{"formula": "KLa5Te8 (potassium lanthanum telluride)", "sg": "I-4", "xc": "ML-r2SCAN+rVV10", "pressure coefficient of the band gap dE_g/dP [meV/GPa]": -32}
{"formula": "Pb2TiOSe3", "sg": "Immm", "xc": "ML-r2SCAN+rVV10", "pressure coefficient of the band gap dE_g/dP [meV/GPa]": -34}
{"formula": "TiCr(PO4)2", "sg": "P-3m1", "xc": "ML-r2SCAN+U", "pressure coefficient of the band gap dE_g/dP [meV/GPa]": -9}
{"formula": "K14Mn2O9 (potassium manganese oxide)", "sg": "P-3", "xc": "ML-r2SCAN+U", "pressure coefficient of the band gap dE_g/dP [meV/GPa]": 52}
{"formula": "Bi2Mo2O9 (bismuth molybdenum oxide)", "sg": "Cm", "xc": "ML-r²SCAN", "pressure coefficient of the band gap dE_g/dP [meV/GPa]": -75}
{"formula": "Na2BaMg(PO4)2", "sg": "P-3", "xc": "ML-r²SCAN", "pressure coefficient of the band gap dE_g/dP [meV/GPa]": 83}
{"formula": "calcium ferrite-type strontium samarium oxide", "xc": "ML-r²SCAN", "remark": "4f levels left out", "pressure coefficient of the band gap dE_g/dP [meV/GPa]": -10}
{"formula": "Sr3Ca2Sn5S20 (strontium calcium tin sulfide)", "sg": "Pm", "xc": "ML-r2SCAN+rVV10", "pressure coefficient of the band gap dE_g/dP [meV/GPa]": -7}